Approximate values: calculated results with some random noise added.

For a Ca–N defect pair (Ca(Y)–N(O)) in cubic Y2O3, the approximate r2SCAN meta-GGA metastable transition level (3+/4+) above Ev is -0.66 eV.
Approximate r2SCAN meta-GGA predicts the metastable acceptor level (-/0) above Ev for Sb vacancy in zinc-blende GaSb (F-43m) (remark: v_Sb(-1) can rearrange into a lower defect; v_Sb can rearrange into a lower defect) to be 0.06 eV.
With approximate PBE0, the metastable triple donor level (2+/3+) above Ev for an O–vacancy defect pair (O(N)–V(N)) in AlN is about 0.6 eV.
In this work, the metastable double acceptor level (2-/-) above Ev for a vacancy–H defect pair (V(O)–H(i)) in A-type La2O3 at the approximate r2SCAN meta-GGA level is 3.57 eV.
Going by approximate HSE06 hybrid DFT, the metastable double acceptor level (2-/-) above Ev for substitutional Mg on the Hf site (Mg(Hf)) in monoclinic HfO2 (No. 14) should be 0.94 eV.
Approximate r2SCAN meta-GGA | Ge on Y's site next to interstitial O in cubic Y2O3 (Ia-3) (remark: Ge_Y–O_i(-1) is lower with its parts further apart) | metastable acceptor level (-/0) above Ev | about 1.61 eV
Note on a N–H defect pair (N(O)–H(i)) in c-In2O3: metastable double donor level (+/2+) above Ev with approximate r2SCAN meta-GGA is about 0.1 eV.
In approximate HSE06 hybrid DFT, the metastable double acceptor level (2-/-) above Ev associated with a Ga–Si defect pair (Ga(Hf)–Si(Hf)) in monoclinic HfZrO4 (No. 7, ordered alloy phase) is 5.4 eV.
System: B on Al's site next to a vacancy of N in wurtzite AlN (P63mc) (remark: B_Al–v_N can rearrange into a lower defect); functional: approximate r2SCAN meta-GGA; metastable double acceptor level (2-/-) above Ev: 4.96 eV.
[approximate r2SCAN meta-GGA] The metastable double acceptor level (2-/-) above Ev for a Sc–F defect pair (Sc(Zr)–F(i)) in monoclinic ZrO2 (No. 14) (remark: Sc_Zr–F_i can rearrange into a lower defect) is 0.68 eV.
If you need the metastable transition level (5+/6+) above Ev for a N–Si defect pair (N(O)–Si(Hf)) in monoclinic HfZrO4 (No. 7, ordered alloy phase) (remark: N_O–Si_Hf(+5) has rearranged away from the named sites; N_O–Si_Hf(+5) may not be converged), approximate HSE06 hybrid DFT gives about 0.4 eV.
